Surrogate-model predictions

formula & space group & case & method & remark & result \\
\hline
monoclinic HfO2 & - & S on O's site next to interstitial Ni & surrogate HSE06 & - & binding energy (positive if they attract) (Fermi level at the host's own trapped hole's level) -3.66 eV \\
rutile GeO2 & P42/mnm & single O vacancy in the first coordination shell of one Mo atom in place of a host Ge atom & surrogate HSE06 & - & binding energy (Fermi level at the valence band's top) -1.51 eV \\
ZnTe & - & Bi interstitial, q = +3, zinc-blende & estimated r2SCAN & - & migration enthalpy 1.3 eV \\
rock-salt MgO & - & first-neighbour pair formed by a single Ge atom replacing Mg and the B-on-Mg substitution & ML-predicted HSE06 & - & pair binding energy (B_Mg(0) + Ge_Mg(-2) → B_Mg–Ge_Mg(-2)) 2.33 eV \\
monoclinic ZrO2 & - & interstitial H next to interstitial N & ML-estimated HSE06 & shallow levels aren't counted & depth of the 0/-1 level below the CBM 1.79 eV \\
α-Al2O3 & R-3c & one Y atom in place of a host Al atom in the first coordination shell of one Be atom in an interstitial position & surrogate HSE06 & - & complex binding energy, Y_Al(0) + Be_i(0) + e⁻ → Y_Al–Be_i(-1) 0.55 eV \\
fluorite-type CoSi2 & - & Ag(Si) diffusing via V(Si) & ML-predicted r2SCAN & - & rate-limiting migration barrier 1.81 eV \\
β-Si3N4 & - & complex of Y substituting for Si and a Na interstitial & estimated HSE06 & - & binding energy (positive if they attract) (Fermi level at the conduction band's bottom) 0.14 eV \\
silicon & - & P substituting for Si beside C replacing a Si atom & ML-HSE06 & - & binding energy (positive if they attract) (C_Si(0) + P_Si(+1) → C_Si–P_Si(+1)) -0.57 eV \\
HfZrO4 & Pc & I migration by the interstitial mechanism, ordered ferroelectric, charge +3 & ML-estimated HSE06 & - & migration barrier 1.78 eV \\
ZnSe & F-43m & Ti migration by the interstitial mechanism, zinc-blende, charge +2 & ML-estimated r2SCAN & - & rate-limiting migration barrier 1.2 eV \\
zinc-blende GaP & - & nearest-neighbor pair of a P vacancy and C substituting for P & ML-estimated HSE06 & shallow levels aren't counted & transition level above valence band (0/-2) 1.51 eV \\
ZrN & Fm-3m & diffusing B interstitials, rock-salt & ML-predicted r2SCAN & - & rate-limiting migration barrier 1.75 eV \\
wurtzite BeO & P63mc & Cl substituting for O next to Ta replacing a Be atom & ML-HSE06 & - & neutral complex dissociation energy 3.28 eV \\
diamond-cubic germanium & Fd-3m, cubic & Sn at a substitutional site adjacent to vanadium at a substitutional site & estimated hybrid DFT (HSE06) & shallow levels aren't counted & (-/+) transition level below the conduction band 0.29 eV \\
GaSb & - & +2 state of the Zr interstitial, zinc-blende & ML-predicted r2SCAN & - & migration barrier 1.52 eV \\
SiC & F-43m & Bi migration by the vacancy mechanism, 3C, on C's site, paired with a vacancy of C, charge 0 & ML-r2SCAN & - & diffusion barrier 6 eV \\
rutile SnO2 & - & K at a site normally held by Sn adjacent to the Ni_i defect & ML-estimated HSE06 & - & binding energy (positive if they attract) (K_Sn(-2) + Ni_i(+2) → K_Sn–Ni_i(0)) 2.91 eV \\
Sc2O3 & - & Pd_i, q = 0, bixbyite & surrogate r2SCAN & - & long-range migration barrier 0.73 eV \\
α-quartz SiO2 & - & potassium atom at an interstitial site beside interstitial potassium & surrogate HSE06 & - & defect-pair binding energy for K_i(-1) + K_i(+1) → K_i–K_i(0) 2.11 eV \\
InGaZnO4 & P2/m & Ga_Zn-Mn_i pair, an ordered alloy & surrogate HSE06 & shallow levels aren't counted & energy of the +3/+2 transition above the valence band top 1.56 eV \\
diamond & - & interstitial Fe in the first coordination shell of one O atom in an interstitial position & ML-predicted HSE06 & shallow levels aren't counted & +2/+1 level below the conduction band minimum 4.61 eV \\
zinc-blende GaAs & F-43m & first-neighbour pair formed by the I-on-As substitution and the Ga_As substitutional defect & ML-estimated HSE06 & shallow levels aren't counted & thermodynamic +2/+1 level above the valence band 0.02 eV \\
beta-gallium oxide & - & defect pair of a silicon dopant on a gallium site and interstitial vanadium & ML-estimated HSE06 hybrid DFT & - & binding energy (positive if they attract) (Si_Ga(+1) + vanadium_i(+3) → Si_Ga–vanadium_i(+4)) -0.9 eV \\